Neural-network predictions for materials that may not exist (not first-principles results)

ML-r2SCAN+rVV10 predicts that the Al(001)–Sr-terminated SrMoO3(001) interface (remark: this method failed a lab check) has a work of separation of 1.23 J/m².

ML-DFT (r2SCAN) gives BiNiS2 [Ibam] (remark: without LO-TO splitting) a highest zone-center phonon of 334 cm⁻¹.

ML-r2SCAN with HSE06 band edges predicts that Er on an α-Ga2O3(0001) substrate (remark: this method failed a lab check; 4f levels left out) has an electron barrier of -0.01 eV.

ML-r2SCAN+D4 gives a (0001)-oriented surface of Zn2NF [P-3m1] a surface energy of 0.11 J/m².

ML-r2SCAN with hybrid band edges predicts that a Dy0.9Ta0.1O1.37N0.15/InP stack (remark: a learned potential made the glass; this method failed a lab check; 4f levels left out) has an electron barrier of 2.31 eV.

ML-r2SCAN+rVV10 predicts that C10H11CoBrO8 [P2_1] has a bulk modulus of 23.3 GPa.

ML-DFT (r2SCAN) gives Cd2Ir2O7 pyrochlore a formation energy of -1.01 eV per atom.

ML-hybrid DFT (HSE06) gives Ru_Ta in Ba4Ta2O9 [P6_3/m] (remark: further charges may be stable) a transition level above valence band (+1/0) of 1.35 eV.

ML-r2SCAN+rVV10 predicts that ScI2F [Immm] (temperature: 300) has a mean lattice thermal conductivity with one isotope of each element at 300 K by the Boltzmann equation in r2SCAN of 4.1 W/(m K).

ML-DFT (r2SCAN) gives Y3Ni2Ga7 [Cmmm] a plasma frequency of 4.34 eV.

ML-r2SCAN+rVV10 gives CeAt2 [P-1] a predicted band gap of 0.51 eV.

an ML model of a learned potential predicts that amorphous As26Si4Se61Te9 has a density of 4.26 g/cm³.